ML estimates for possibly hypothetical materials (not simulated directly):

[ML-r2SCAN+rVV10] amorphous Si70B27Mg3 oxide (remark: a learned potential made the glass): E_form = -2.86 eV atom⁻¹